Estimates for ideal, clean interfaces

Task: estimate the ML-r2SCAN+rVV10 result for the cubic FeRh(100)/rhombohedral KDyS2(10-14) interface (remark: this method failed a lab check: work of separation).
Answer: work of separation 1.82 J/m²

Task: estimate the ML-r2SCAN+rVV10 result for Pm-3m FeNi3(100) on Pm-3n V3Sb(100).
Answer: work of separation 4.67 J/m²

Task: estimate the ML-r2SCAN+rVV10 result for the fcc Pt(110)/orthorhombic SrNbO3(010) interface.
Answer: work of separation 3.06 J/m²

Q: What does ML-r2SCAN+rVV10 give for Ir(111) on K-ended KMgF3(001) (cubic perovskite structure) (remark: this method failed a lab check: a work of adhesion's change between two substrates)?
A: The work of separation is 0.41 J/m².

Task: estimate the ML-r2SCAN+rVV10 result for the fcc Pd(100)/cubic LaN(100) interface (remark: this method failed a lab check: work of separation).
Answer: work of separation 2.42 J/m²

Task: estimate the ML-r2SCAN+rVV10 result for P4132 Mo3Al2C(100) on I-43d Cu15Si4(100).
Answer: work of separation 3.67 J/m²

Task: estimate the ML-r2SCAN+rVV10 result for the fcc Pt(110)/hexagonal WSe2(0001) interface (remark: this method failed a lab check: work of separation).
Answer: work of separation 1.49 J/m²

Q: What does ML-r2SCAN+rVV10 give for the kagome CoSn(10-10)/cubic TiN(100) interface?
A: The work of separation is 1.8 J/m².

Task: estimate the ML-r2SCAN+rVV10 result for the cubic Laves phase PrPt2(111)/rhombohedral Ga2O3(01-12) interface (remark: this method failed a lab check: work of separation).
Answer: work of separation 2.6 J/m²

Q: What does ML-r2SCAN+rVV10 give for the cubic ScB12(111)/rhombohedral Ga2O3(10-11) interface (remark: this method failed a lab check: work of separation)?
A: The work of separation is 3.21 J/m².

Q: What does ML-r2SCAN+rVV10 give for the fcc Pd(100)/cubic Ca(100) interface?
A: The work of separation is 3.35 J/m².

Q: What does ML-r2SCAN+rVV10 give for the c-BN(110)/rhombohedral Ag3AsSe3(11-20) interface?
A: The work of separation is 0.4 J/m².

Q: What does ML-r2SCAN+rVV10 give for the cubic CoSi2(111)/trigonal MgO2H2(0001) interface (remark: this method failed a lab check: work of separation)?
A: The work of separation is 0.39 J/m².

Q: What does ML-r2SCAN+rVV10 give for the bcc Ta(110)/trigonal Ni2In3(0001) interface?
A: The work of separation is 3.12 J/m².

Task: estimate the ML-r2SCAN+rVV10 result for the tetragonal NbAs(001)/trigonal SrZn2P2(0001) interface (remark: this method failed a lab check: work of separation).
Answer: work of separation 2.86 J/m²

Q: What does ML-r2SCAN+rVV10 give for the fcc Pb(111)/bcc Li(100) interface?
A: The work of separation is 1.31 J/m².